Estimates for ideal, clean interfaces

[ML-estimated r²SCAN+rVV10] Pm-3m CoGa(111) on P6322 Ni3N(0001): ideal work of separation (W_sep) = 4 J m⁻²
[ML-estimated r²SCAN+rVV10] tetragonal CaMoO4(001) grown on orthorhombic Y3TaO7(010): ideal work of separation (W_sep) = 1.09 J m⁻²
[ML-estimated r²SCAN+rVV10] cubic Pd3Sn(100) grown on cubic HoAuSn(110) (remark: this method failed a lab check: work of separation): ideal work of separation (W_sep) = 3.16 J m⁻²
[ML-estimated r²SCAN+rVV10] P63/mmc Ru(0001) on Pnma NiGe(001): ideal work of separation (W_sep) = 3.33 J m⁻²
[ML-estimated r²SCAN+rVV10] I4/mcm Ir3Si(001) on I4/mmm Pt2Si(100): ideal work of separation (W_sep) = 4.06 J m⁻²
[ML-estimated r²SCAN+rVV10] I4/mmm SrGa4(103) on P212121 BaGeO3(001) (remark: this method failed a lab check: work of separation): ideal work of separation (W_sep) = 0.69 J m⁻²
[ML-estimated r²SCAN+rVV10] cubic YMg(111) grown on orthorhombic CoGe2(110): ideal work of separation (W_sep) = 2.86 J m⁻²
[ML-estimated r²SCAN+rVV10] tetragonal Hf3Si2(110) grown on TiO2(101) (I4_1/amd) (remark: this method failed a lab check: work of separation): ideal work of separation (W_sep) = 3.39 J m⁻²
[ML-estimated r²SCAN+rVV10] orthorhombic Pd3S(001) grown on monoclinic HgCdO2(11-1) (remark: this method failed a lab check: work of separation): ideal work of separation (W_sep) = 1.4 J m⁻²
[ML-estimated r²SCAN+rVV10] Fd-3m LaPt2(110) on P213 PdGa(110): ideal work of separation (W_sep) = 2.93 J m⁻²
[ML-estimated r²SCAN+rVV10] Fm-3m InTe(111) on I-42d CuAlS2(110) (remark: this method failed a lab check: work of separation): ideal work of separation (W_sep) = 0.61 J m⁻²
[ML-estimated r²SCAN+rVV10] Fm-3m ThN(100) on P63/mmc Be(0001): ideal work of separation (W_sep) = 2.28 J m⁻²
[ML-estimated r²SCAN+rVV10] Cu3Au(111) deposited on corundum-type In2O3(01−12) (remark: this method failed a lab check: a work of adhesion's change between two substrates): separation work = 1.58 J m⁻²
[ML-estimated r²SCAN+rVV10] cubic ThRh3(111) grown on cubic Pt(100): ideal work of separation (W_sep) = 4.23 J m⁻²
[ML-estimated r²SCAN+rVV10] tetragonal MgF2(101) grown on tetragonal AgGaSe2(101): ideal work of separation (W_sep) = 0.28 J m⁻²
[ML-estimated r²SCAN+rVV10] hexagonal Pt2B(10-10) grown on hexagonal ScAl3C3(0001) (remark: this method failed a lab check: work of separation): ideal work of separation (W_sep) = 2.75 J m⁻²
[ML-estimated r²SCAN+rVV10] orthorhombic PtSi(101) grown on cubic HfRu(110): ideal work of separation (W_sep) = 3.83 J m⁻²
[ML-estimated r²SCAN+rVV10] hexagonal LiPd(10-10) grown on rhombohedral NaRhO2(10-14) (remark: this method failed a lab check: work of separation): ideal work of separation (W_sep) = 1.74 J m⁻²
[ML-estimated r²SCAN+rVV10] rhombohedral CsGeI3(11-20) grown on orthorhombic LaYO3(100): ideal work of separation (W_sep) = 0.45 J m⁻²
[ML-estimated r²SCAN+rVV10] rhombohedral Bi(0001) grown on monoclinic ZrSe3(001) (remark: this method failed a lab check: work of separation): ideal work of separation (W_sep) = 0.4 J m⁻²
[ML-estimated r²SCAN+rVV10] cubic PbTe(100) grown on orthorhombic GeSe(100): ideal work of separation (W_sep) = 0.4 J m⁻²
[ML-estimated r²SCAN+rVV10] cubic Li(110) grown on hexagonal Co(0001): ideal work of separation (W_sep) = 2.15 J m⁻²
[ML-estimated r²SCAN+rVV10] Cmcm Ta3N5(001) on P3221 SiO2(10-10): ideal work of separation (W_sep) = 2.93 J m⁻²
[ML-estimated r²SCAN+rVV10] cubic Bi2Ir2O7(100) grown on tetragonal WSi2(001): ideal work of separation (W_sep) = 2.83 J m⁻²
[ML-estimated r²SCAN+rVV10] hexagonal HfB2(10-11) grown on cubic TmAu(111): ideal work of separation (W_sep) = 2.84 J m⁻²
[ML-estimated r²SCAN+rVV10] cubic Cu(110) grown on cubic YNiSb(100) (remark: this method failed a lab check: work of separation): ideal work of separation (W_sep) = 2.44 J m⁻²
[ML-estimated r²SCAN+rVV10] hexagonal Pm(0001) grown on hexagonal Nb4AlC3(0001): ideal work of separation (W_sep) = 3.12 J m⁻²
[ML-estimated r²SCAN+rVV10] orthorhombic Fe3Al2Si4(010) grown on tetragonal CuAl2(211): ideal work of separation (W_sep) = 2.85 J m⁻²
[ML-estimated r²SCAN+rVV10] Pm-3m Pd3Sn(110) on F-43m BP(110) (remark: this method failed a lab check: work of separation): ideal work of separation (W_sep) = 2.62 J m⁻²
[ML-estimated r²SCAN+rVV10] hexagonal Zr2InN(0001) grown on monoclinic BiO2(100) (remark: this method failed a lab check: work of separation): ideal work of separation (W_sep) = 7.32 J m⁻²
[ML-estimated r²SCAN+rVV10] Fdd2 TiP2S6(100) on I4/mcm BaTe2(101): ideal work of separation (W_sep) = 0.28 J m⁻²
[ML-estimated r²SCAN+rVV10] hexagonal WC(11-20) grown on hexagonal AgCoO2(0001) (remark: this method failed a lab check: work of separation): ideal work of separation (W_sep) = 2.71 J m⁻²